Estimates, from a fitted model

For each compound: ML-estimated fundamental gap [electron volts]; ML-estimated Debye characteristic temperature [K]
Sr$_{0.2}$Ca$_{0.8}$S (Fm-3m) | 4.26, 401
BaLa$_{2}$MgS$_{5}$ | 2.93, 287
HLiZn$_{2}$O$_{3}$ | 3.79, 403
K$_{9}$Ce$_{3}$P$_{6}$PdO$_{26}$ | 2.52, 356
P$_{2}$PdS$_{6}$ | 1.65, 205
NbAsO$_{4}$ (Pnna) | 3.16, 367
Ba$_{5}$Zr$_{2}$N$_{6}$ | 1.64, 258
Sn$_{2}$SbS$_{0.64}$Se$_{1.36}$I$_{3}$ | 1.53, 142